Formula & Symmetry & Theory & Vibrational free energy (200 K) [meV/atom] \\
\hline
Co(ScF4)2 & Imma & ML-r2SCAN+U+rVV10 & 40.1 \\
Cr1 Hg1 O6 Te1 & P-31c & ML-r2SCAN & 57.5 \\
Al5 N3 O3 & Pmm2 & ML-r2SCAN & 92.3 \\
K2ZrAs2S6 & P-3 & ML-r2SCAN+rVV10 & 9.8 \\
yttrium nickel aluminum oxide Y3NiAl2O & Fd-3m & ML-r2SCAN & 21.1 \\
CdBiF7 & Pa-3 & ML-r2SCAN & 26.8 \\
SrSn6O11 & P63/mmc & ML-r2SCAN+U & 45.2 \\
B8 Cr4 Mn4 O21 S3 & P1 & ML-r2SCAN+U & 89.3 \\
yttrium silver selenide YAgSe2 & Pmn21 & ML-r2SCAN+rVV10 & -14.8 \\
rubidium palladium oxide Rb2PdO2 & Immm & ML-r2SCAN & 16.2 \\
Cu1 Mg3 Si2 Te8 & Imm2 & ML-r2SCAN & -4.5 \\
Bi10 C1 O27 Pb1 W3 & C2 & ML-r2SCAN & 42.0 \\
calcium gallium oxide Ca3Ga2O6 & R-3c & ML-r2SCAN+U & 49.7 \\
iron aluminum hafnium oxide FeAlHfO5 & Cmc21 & ML-r2SCAN+U & 65.4 \\
lithium yttrium oxide LiYO2 & R-3m & ML-r2SCAN+U & 47.9 \\
O4 Sb1 Sc1 & P2/c & ML-r2SCAN & 65.9 \\
H1 K2 Sb1 Se4 Zn1 & P-1 & ML-r2SCAN+rVV10 & 9.1 \\
CaRhIn2 intermetallic & Cmcm & ML-r2SCAN & -7.8 \\
BaErRbS3 & Pnma & ML-r2SCAN+rVV10 & 0.2 \\
Mo3Fe8 & C2/m & ML-r2SCAN & 23.8 \\
copper cadmium oxide Cu2Cd3O5 & C2/c & ML-r2SCAN+U & 33.8 \\
Li2InBTe4 & I-4 & ML-r2SCAN & 8.8 \\
cadmium rhenium oxide CdRe3O9 & Cc & ML-r2SCAN+U & 57.4 \\
La2Sr2O5 & C2/c & ML-r2SCAN & 25.6 \\